| compound | functional | remark | interfacial work of separation [J/m²] |
|---|---|---|---|
| Ni(001) on VC(110) (rock salt structure) | ML-r2SCAN+rVV10 | this method failed a lab check | 4.99 |
| anti-CdI2-type Nb<sub>2</sub>C(01−12) covered by In(101) | ML-r2SCAN+rVV10 | this method failed a lab check | 2.72 |
| TiN(001) on SrMoO4(001) (scheelite structure) | ML-r2SCAN+rVV10 | this method failed a lab check | 0.86 |
| Mn5Si3-type Ti<sub>5</sub>Si<sub>3</sub>(10−10) covered by Ga(010) | ML-r2SCAN+rVV10 | this method failed a lab check | 2.62 |
| Ir(001) on Ta2C(01−11) (anti-CdI2 structure) | ML-r2SCAN+rVV10 | this method failed a lab check | 5.43 |
| N-terminated TaN(0001) (tungsten carbide type) covered by Pt(111) | ML-r2SCAN+rVV10 | this method failed a lab check | 2.61 |
| Re(0001) on ZnO(10−10) (wurtzite structure) | ML-r2SCAN+rVV10 | this method failed a lab check | 1.92 |
| delafossite-type PtCoO<sub>2</sub>(01−12) covered by TiN(001) | ML-r2SCAN+rVV10 | this method failed a lab check | 2.16 |
| C49-type HfSi<sub>2</sub>(101) covered by Ag(111) | ML-r2SCAN+rVV10 | this method failed a lab check | 2.11 |
| cubic perovskite-type KTaO<sub>3</sub>(110) covered by Tl(0001) | ML-r2SCAN+rVV10 | this method failed a lab check | 0.42 |
| Co-terminated FeSi-type CoSi(111) covered by Na(110) | ML-r2SCAN+rVV10 | this method failed a lab check | 1.56 |
| Pb(111) on LiTaO3(11−20) (lithium niobate structure) | ML-r2SCAN+rVV10 | this method failed a lab check | 0.40 |